# ML estimates for real and hypothetical materials

## ordered Hg0.75Mg0.25F2 [Pm-3m, No. 221]
ML-r2SCAN meta-GGA results
hole effective mass: 4.3 m_0

## Ba8ScRh7F40 [P-1]
ML-r2SCAN meta-GGA results
hole effective mass: 35 m_0